A fitted model's guesses.

With ML-r2SCAN meta-GGA, we obtain for Pd4BaSi12(211) surface (space group No. 204) a surface energy per unit area of 0.96 J/m^2.

Calculations on the HfN(100)/WSe2 monolayer junction with ML-r²SCAN+rVV10 yield a rigid work of separation of 1.15 J/m^2.

With ML-r2SCAN meta-GGA, we obtain for Nb4Si3Bi18C15 (space group No. 194) a shear modulus μ of 25.8 GPa.

Calculations on non-crystalline Ga0.4Zr0.08Te0.52 with ML-r²SCAN+rVV10 (remark: a learned potential made the glass) yield a formation energy per atom of -0.34 eV atom⁻¹.

With ML-r²SCAN+rVV10, we obtain for Ag2SrSe2(103) surface (space group No. 139) a surface energy per unit area of 0.54 J/m^2.

With ML-r2SCAN meta-GGA, we obtain for the PtY/Al2O3 interface (remark: a learned potential made the glass) an unrelaxed work of adhesion of 2.43 J/m^2.

Calculations on non-crystalline silicon aluminum niobium oxynitride (Al/(Si+Al+Nb) = 0.18, Nb/(Si+Al+Nb) = 0.12, N/(N+O) = 0.12) with ML-HSE06 hybrid DFT (remark: a learned potential made the glass) yield a predicted electronic band gap taking tail states into account of 3.73 eV.

With ML-r2SCAN meta-GGA, we obtain for Y3Ti6B4C2S7 (space group P63/mmc) a shear modulus μ of 106 GPa.